{"formula": "LaH2 on Si(110), with segregated Y", "xc": "ML-r2SCAN meta-GGA", "γ_int [J/m^2]": -0.28}
{"formula": "barringerite (Fe2P)", "xc": "ML-r2SCAN meta-GGA", "electron-phonon resistivity at 300 K [μΩ cm]": 98}
{"formula": "N in Pd at 750 K", "xc": "ML-r2SCAN meta-GGA", "Gibbs energy of GB segregation [eV]": -0.33}
{"formula": "K5AuP2", "sg": "#194", "case": "strontium replacing potassium, in the growth that favours it most", "xc": "ML-r2SCAN+rVV10 with HSE06 band edges", "remark": "further charges may be stable", "E_form (EF at midgap) [eV]": 0.25}
{"formula": "Ce8Te3SeN8", "sg": "P-4", "case": "(101) surface, from the bulk band edges", "xc": "ML-HSE06 hybrid DFT", "IP [eV]": 4.90}
{"formula": "As26Bi74 glass", "xc": "ML-r2SCAN+rVV10", "remark": "a learned potential made the glass", "Young's modulus E [GPa]": 28.3}
{"formula": "Th2Ir2Si", "sg": "#15", "case": "(010) face", "xc": "an ML model of the study of adsorption in HSE06 (starting from r2SCAN's structures)", "HSE06 ΔE_ads(S) [eV]": -2.94}
{"formula": "SrFe2O4", "sg": "#15", "case": "nitrogen replacing oxygen, in the growth that favours it most", "xc": "ML-r2SCAN with HSE06 band edges", "remark": "further charges may be stable", "E_form (EF at midgap) [eV]": 2.66}
{"formula": "AgMg(110) on La2SiO5(−101) (X1 oxyorthosilicate structure)", "xc": "ML-r2SCAN+rVV10 with HSE06 band edges", "electron Schottky barrier [eV]": 2.01}
{"formula": "Cs2P2O5F2", "sg": "#15", "xc": "ML-r2SCAN meta-GGA", "εs": 5.16}
{"formula": "a-La0.6Mn0.4O1.7/GaN stack", "xc": "ML-r2SCAN with hybrid band edges", "remark": "a learned potential made the glass; this method failed a lab check", "conduction band offset (La0.6Mn0.4O1.7 relative to GaN) [eV]": 1.04}
{"formula": "NbSb2(20-1) [C2/m]/CaS(100) [Fm-3m] contact", "xc": "ML-r2SCAN+rVV10 with HSE06 band edges", "remark": "this method failed a lab check", "electron Schottky barrier [eV]": 2.20}
{"formula": "Be2SiC2", "sg": "#115", "xc": "ML-r2SCAN meta-GGA", "estimated VBM–CBM gap [eV]": 0.97}
{"formula": "LuS(100) [Fm-3m]/TlSe(211) [I4/mcm] contact", "xc": "ML-r2SCAN+rVV10 with HSE06 band edges", "remark": "this method failed a lab check", "electron Schottky barrier [eV]": 0.10}
{"formula": "Na2GeSiS4", "sg": "#31", "xc": "ML-r2SCAN+rVV10", "formation enthalpy [eV atom⁻¹]": -0.91}
{"formula": "amorphous N44Lu37Hf19 oxide", "xc": "ML-r2SCAN+rVV10", "remark": "a learned potential made the glass", "ρ [g/cm^3]": 7.00}